Surrogate-model predictions.

[ML-RPBE] Pd5AgNi3In(112) surface (space group #123): ΔE_ads(OH) at the RPBE level = 0.22 eV
[ML-r²SCAN] ZrZn (space group Pm-3m), (111) surface: electron work function = 3.86 eV
[ML-r²SCAN] amorphous SiO2/HfO2 with a mixed-oxide dipole layer (75% Pm, 25% Eu) (remark: a learned potential made the glass; this method failed a lab check; the HfO2 is largely crystalline): V_t shift = -0.519 V
[ML-r²SCAN] Ho3N2(10-10) surface (space group #164): electron work function = 3.06 eV
[ML-r2SCAN+rVV10] P-4m2 InGaSb2(001) [zincblende (100)] on R-3m RbTbSe2(10-14) (remark: this method failed a lab check): interface separation energy = 0.52 J/m^2
[ML-r2SCAN+rVV10] SrZnAsH (space group P3m1), (01-13) surface: surface energy per unit area = 0.86 J/m^2
[ML-r2SCAN+rVV10] Mg2WMo5S8(010) surface (space group #1): surface energy per unit area = 0.80 J/m^2
[ML-r²SCAN] Hf4Ta8Ti8Co12C31 (space group #157): B_0 = 279 GPa
[an ML model of the study of adsorption in HSE06 (starting from r2SCAN's structures)] Mg2GaPd9(001) surface (space group #123): ΔE_ads(CH3) at the HSE06 level = 0.78 eV
[ML-r2SCAN with HSE06 band edges] NaMnO2 (space group #194), oxygen-site fluorine (remark: further charges may be stable): (0/+) CTL above the VBM = 2.13 eV
[ML-r2SCAN and r2SCAN+rVV10] Eu2TiI5 (space group #160): low-frequency dielectric constant = 8.3
[ML-r2SCAN+rVV10] YF2Cl (space group #166): shear modulus = 20.8 GPa